Surrogate-model predictions

Crystal; Method; Remark; Work of separation [J/m²]
Imm2 Cu2SnTe3 (010)/P63/mmc Ta4AlC3 (0001); surrogate r2SCAN+rVV10; -; 2.29
P213 CoSi(100) on Fd-3m YNi2(111); surrogate r2SCAN+rVV10; -; 3.34
Li (110) coating on andalusite-type Al2SiO5 (101); surrogate r2SCAN+rVV10; this method failed a lab check: a work of adhesion's change between two substrates; 1.59
Ibam Ti6Ge5 (011)/R-3m RbYS2 (10-14); surrogate r2SCAN+rVV10; this method failed a lab check: work of separation; 1.06
Pm-3m Cu3Au(110) on R-3c NdAlO3(10-14); surrogate r2SCAN+rVV10; this method failed a lab check: work of separation; 1.35
Pm-3m YZn(100) on Pm-3m SmRh(100); surrogate r2SCAN+rVV10; -; 4.35
P63/mmc Mg(10-10) on Pm-3m HoTl(111); surrogate r2SCAN+rVV10; -; 1.57
La(001) on SrHfO3(001) (orthorhombic perovskite structure); surrogate r2SCAN+rVV10; this method failed a lab check: a work of adhesion's change between two substrates; 1.43
Fd-3m LiGa(110) on Pnma LaYO3(100); surrogate r2SCAN+rVV10; this method failed a lab check: work of separation; 1.24
Pm-3n Nb3Sn (100)/Pnma BaI2 (100); surrogate r2SCAN+rVV10; this method failed a lab check: work of separation; 0.93
P42/mnm Ti2N (110)/P63/mmc Hf2S (0001); surrogate r2SCAN+rVV10; -; 3.73
Pnnm InS (010)/P-3m1 TiS2 (0001); surrogate r2SCAN+rVV10; -; 0.23